ML estimates for materials that may not exist

- Pb (111) (Fm-3m)/Sr2SnS4 (100) (Ama2): ML-r2SCAN+rVV10 (remark: this method failed a lab check) work of separation (WoS) 0.4 J m-2
- FePt (001) (P4/mmm)/Si3Ge (210) (P-4m2) [diamond structure (310)], coincidence cell 2: ML-r2SCAN+rVV10 (remark: this method failed a lab check) work of separation (WoS) 3.6 J m-2
- P6/mmm LaZn5(10-10) on Fm-3m MgS(100): ML-r2SCAN+rVV10 (remark: this method failed a lab check) work of separation (WoS) 0.9 J m-2
- P-31m BaSb2O6(11-20) on Pm-3m LaAlO3(110): ML-r2SCAN+rVV10 (remark: this method failed a lab check) work of separation (WoS) 1.9 J m-2
- P21/m TiS3(001) on R-3m PdCoO2(01-12): ML-r2SCAN+rVV10 (remark: this method failed a lab check) work of separation (WoS) 0.6 J m-2
- NbN (10-10) (P-6m2)/Ru (0001) (P63/mmc): ML-r2SCAN+rVV10 (remark: this method failed a lab check) work of separation (WoS) 3.4 J m-2
- LiF (100) (Fm-3m)/Y2BiO2 (103) (I4/mmm): ML-r2SCAN+rVV10 (remark: this method failed a lab check) work of separation (WoS) 0.6 J m-2
- TiSi2 (010) (Cmcm)/Mg (10-11) (P63/mmc), coincidence cell 4: ML-r2SCAN+rVV10 (remark: this method failed a lab check) work of separation (WoS) 2.2 J m-2
- GdAlO3 (100) (Pnma)/GeAsSe (001) (Pnna): ML-r2SCAN+rVV10 (remark: this method failed a lab check) work of separation (WoS) 0.5 J m-2
- HfB2 (0001) (P6/mmm)/NbN (10-10) (P-6m2): ML-r2SCAN+rVV10 (remark: this method failed a lab check) work of separation (WoS) 4.3 J m-2
- MgAs4 (100) (P41212)/Al (110) (Fm-3m): ML-r2SCAN+rVV10 (remark: this method failed a lab check) work of separation (WoS) 1.1 J m-2
- SrTe (100) (Fm-3m)/AgGaSe2 (101) (I-42d): ML-r2SCAN+rVV10 (remark: this method failed a lab check) work of separation (WoS) 0.4 J m-2
- Al (110) (Fm-3m)/Mg (0001) (P63/mmc): ML-r2SCAN+rVV10 (remark: this method failed a lab check) work of separation (WoS) 1.4 J m-2
- CuBSe2 (101) (I-42d)/SiO2 (001) (P41212): ML-r2SCAN+rVV10 (remark: this method failed a lab check) work of separation (WoS) 1.3 J m-2
- Na (110) (Im-3m)/TiSi (210) (Pnma), coincidence cell 2: ML-r2SCAN+rVV10 (remark: this method failed a lab check) work of separation (WoS) 1.0 J m-2
- Cr (100) (Im-3m)/GeAsSe (001) (Pnna), coincidence cell 2: ML-r2SCAN+rVV10 (remark: this method failed a lab check) work of separation (WoS) 1.8 J m-2
- GaN (10-10) (P63mc)/Ga2O3 (0001) (R-3c): ML-r2SCAN+rVV10 (remark: this method failed a lab check) work of separation (WoS) 1.9 J m-2
- Ti3Ge (110) (I-4)/FeF2 (001) (P42/mnm): ML-r2SCAN+rVV10 (remark: this method failed a lab check) work of separation (WoS) 2.5 J m-2
- Imm2 Cu2SnTe3(101) on P63/mmc Ti2AlN(0001): ML-r2SCAN+rVV10 (remark: this method failed a lab check) work of separation (WoS) 3.0 J m-2
- Ba2ZnN2 (001) (I4/mmm)/Cu3Al (001) (Pmmn): ML-r2SCAN+rVV10 (remark: this method failed a lab check) work of separation (WoS) 1.3 J m-2
- Pd2Si (10-10) (P-62m)/LiZn (111) (Fd-3m): ML-r2SCAN+rVV10 (remark: this method failed a lab check) work of separation (WoS) 2.3 J m-2
- Pm-3m MgPd(110) on P63/mmc MoTe2(0001): ML-r2SCAN+rVV10 (remark: this method failed a lab check) work of separation (WoS) 0.8 J m-2
- Fm-3m TiN(100) on Cmcm HfSi2(010): ML-r2SCAN+rVV10 (remark: this method failed a lab check) work of separation (WoS) 2.1 J m-2
- Co2FeAl (100) (Fm-3m)/BAs (111)B (F-43m): ML-r2SCAN+rVV10 (remark: this method failed a lab check) work of separation (WoS) 3.7 J m-2
- BiOBr (001) (P4/nmm)/AlInP2 (001) (P-4m2) [zincblende (100)]: ML-r2SCAN+rVV10 (remark: this method failed a lab check) work of separation (WoS) 0.3 J m-2
- AlSb (110) (F-43m)/CaF2 (110) (Fm-3m), coincidence cell 2: ML-r2SCAN+rVV10 (remark: this method failed a lab check) work of separation (WoS) 0.7 J m-2
- LuS (100) (Fm-3m)/NiWO4 (010) (P2/c): ML-r2SCAN+rVV10 (remark: this method failed a lab check) work of separation (WoS) 2.0 J m-2
- YSb (100) (Fm-3m)/RuO2 (100) (P42/mnm): ML-r2SCAN+rVV10 (remark: this method failed a lab check) work of separation (WoS) 2.0 J m-2
- I4/mcm W5Si3(101) on Fd-3m Ca2Nb2O7(110): ML-r2SCAN+rVV10 (remark: this method failed a lab check) work of separation (WoS) 1.4 J m-2
- MoO3 (100) (Pnma)/RbLaS2 (10-14) (R-3m): ML-r2SCAN+rVV10 (remark: this method failed a lab check) work of separation (WoS) 0.4 J m-2
- P63/mmc SrAgP(10-12) on C2/c Nb2O5(100): ML-r2SCAN+rVV10 (remark: this method failed a lab check) work of separation (WoS) 1.1 J m-2
- GdTaO4 (010) (P2/c)/OsAl2 (001) (I4/mmm): ML-r2SCAN+rVV10 (remark: this method failed a lab check) work of separation (WoS) 1.6 J m-2